Neural-network predictions for materials that may not exist (not first-principles results):

Sn in Al at 850 K
functional: ML-DFT (r2SCAN)
GB segregation free energy: -0.6 eV

S in Al at 850 K
functional: ML-DFT (r2SCAN)
GB segregation free energy: -1.0 eV